Every entry in this file is a machine-learned estimate of what the listed functional would return, not a calculated or measured result. Some random noise has been added.

We report the ML-estimated HSE06 attachment energy (one extra neutral interstitial joining a neutral cluster, positive if bound) for the vacancy-centred P4V cluster in silicon after capturing the Na interstitial as 3.1 eV.
With ML-estimated HSE06, the neutral-pair binding energy (positive when the pair is more stable than its separate neutral parts) for the 1NN complex of substitutional Cl on the O site with a single Ta atom replacing Al in rhombohedral LaAlO3 is about -1.1 eV.
ML-estimated r2SCAN puts the relaxed separation work (lower of the values for leaving the impurity on the film or on the substrate) for an overlayer of In(101) on HfO2(100) (polar orthorhombic hafnia structure) with 11.9 atoms/nm² of F at the buried interface (remark: not checked against measurements) at 1.7 J/m2.
Using ML-estimated HSE06, we find that the pairwise binding energy for one Sb atom in place of a host O atom adjacent to an interstitial Cr atom in Ga2O3 (C2/m) (remark: all defects neutral) is 1.8 eV.
For reference, the ML-estimated r2SCAN segregation energy (final minus initial energy as the dopant leaves the semiconductor interior for the best interface site) for a substitutional Sn atom at an interface site in the Sn (white tin)/Ge(111) stack (remark: an idealized interface) is -0.45 eV.
For Au(111) on baryte-type BaSO4(100) with C at 0.47 monolayer coverage where the two meet (remark: not checked against measurements), the ML-estimated r2SCAN interfacial work of separation is 0.5 J/m2.
For rock salt-type NaF(001) covered first with Mg at a dose of 6.4e14 cm^-2 and then with Cr(110) (remark: this method failed a lab check: a work of adhesion's change between two substrates), we find the ML-estimated r2SCAN+rVV10 relaxed separation work to be 0.7 J/m2.
Estimated pairwise binding energy for one P atom in place of a host O atom with one La atom in place of a host Zr atom as its nearest neighbour in HfZrO4 (remark: all defects neutral) (ML-estimated HSE06): 1.9 eV.
We report the ML-estimated HSE06 neutral complex binding energy for the Cr_i defect directly beside a single W interstitial in SiGe as 1.1 eV.
The predicted segregation energy for the Mo_i defect in the interfacial region of Pd/Ge(001) (remark: an idealized interface), using ML-estimated r2SCAN, is -2.3 eV.
For the neutral-interstitial binding energy of the Hf_i defect trapped by the SiV complex in Ge (Fd-3m), ML-estimated HSE06 yields about 3.5 eV.
In ML-estimated HSE06, the pair dissociation energy (energy needed to split the neutral pair into isolated neutral defects) associated with a pair of adjacent defects in SiGe, ordered as zinc blende (the real alloy is random) comprising interstitial C and Zr at an interstitial site is about 1.7 eV.
Result for one P atom in place of a host Si atom sitting between the Zr3Ga2 film and the Si(001) surface (remark: an idealized interface), ML-estimated r2SCAN level, segregation energy (energy change on moving the dopant from inside the semiconductor to its most stable interface site): -0.9 eV.
Based on ML-estimated r2SCAN, the segregation energy per atom (most stable interface position minus a position inside the semiconductor) for substitutional Be at the buried interface of WSi2 (MoSi2 type)-covered Si(001) (remark: an idealized interface) is estimated at -1.8 eV.
